# Predictions of a model fitted to DFT (not calculations)

## orthorhombic KBa₂AlO₄ (Pnma)
ML-DFT (r2SCAN) results
Fröhlich coupling constant α for electrons: 3.29

## PbGeO4 (I41/a)
ML-DFT (r2SCAN) results
Fröhlich coupling constant α for electrons: 0.85

## tetragonal Ba₅Bi₂O₂ (P4/mmm)
ML-r2SCAN+rVV10 and r2SCAN results
Fröhlich coupling constant α for electrons: 1.08

## tetragonal Ba₃PAs (P4₂/m)
ML-r2SCAN+rVV10 and r2SCAN results
Fröhlich coupling constant α for electrons: 1.13

## monoclinic Rb₃Sc₂NpS₆ (C2/m)
ML-r2SCAN+rVV10 and r2SCAN results
Fröhlich coupling constant α for electrons: 1.73

## rhombohedral LiLaO₂ (R-3m)
ML-DFT (r2SCAN) results
Fröhlich coupling constant α for electrons: 3.8

## cubic Cd₃ZnS₄ (P-43m)
ML-r2SCAN+rVV10 and r2SCAN results
Fröhlich coupling constant α for electrons: 0.54

## Ce3ZrO8 (Pm-3m)
ML-DFT (r2SCAN) results
Fröhlich coupling constant α for electrons: 5.5

## MgZnTeS (R3m)
ML-DFT (r2SCAN) results
Fröhlich coupling constant α for electrons: 0.56

## tetragonal Zr₂Ag₆GeWS₁₀ (I-4)
ML-DFT (r2SCAN) results
Fröhlich coupling constant α for electrons: 0.91

## monoclinic Ag₂CdGeSe₃S (Cm)
ML-DFT (r2SCAN) results
Fröhlich coupling constant α for electrons: 0.265

## AlSb (P42/mnm)
ML-DFT (r2SCAN) results
Fröhlich coupling constant α for electrons: 0.136

## triclinic In₁₆Si₃Ge₉O₄₈ (P1)
ML-DFT (r2SCAN) results
Fröhlich coupling constant α for electrons: 1.54

## triclinic Ca₃SiAg₂TeO₅ (P-1)
ML-DFT (r2SCAN) results
Fröhlich coupling constant α for electrons: 1.90

## La2HfO5 (Pmma)
ML-DFT (r2SCAN) results
Fröhlich coupling constant α for electrons: 2.47

## rhombohedral CsNbAl₂O₆ (R-3m)
ML-DFT (r2SCAN) results
Fröhlich coupling constant α for electrons: 4.8

## Sr4Th2Cu4SiSe11 (P21)
ML-r2SCAN+rVV10 and r2SCAN results
Fröhlich coupling constant α for electrons: 1.54

## Zr6V2N4O11 (R3m)
ML-DFT (r2SCAN) results
Fröhlich coupling constant α for electrons: 2.65

## triclinic Ba₂LaTlS₅ (P-1)
ML-r2SCAN+rVV10 and r2SCAN results
Fröhlich coupling constant α for electrons: 1.83

## tetragonal Na₇LiY₈O₁₆ (I4₁/amd)
ML-DFT (r2SCAN) results
Fröhlich coupling constant α for electrons: 2.56

## monoclinic BiYS₃ (P2₁/m)
ML-r2SCAN+rVV10 and r2SCAN results
Fröhlich coupling constant α for electrons: 1.56

## tetragonal CuAl₃Sb₂Te₂ (P-4m2)
ML-r2SCAN+rVV10 and r2SCAN results
Fröhlich coupling constant α for electrons: 0.161

## orthorhombic CsBaSbS₄ (Pnma)
ML-r2SCAN+rVV10 and r2SCAN results
Fröhlich coupling constant α for electrons: 3.02

## orthorhombic KRbP₂O₄ (Pbcm)
ML-DFT (r2SCAN) results
Fröhlich coupling constant α for electrons: 8.6